Rough figures, taken from calculations and perturbed at random

approximate HSE06 predicts that a V_O-F_O pair in monoclinic HfO2 [P2_1/c] has a pair binding energy (F_O^{•} + V_O^{•} ⇌ (F_O–V_O)^{••}, energy cost of separating the pair) of -0.08 eV.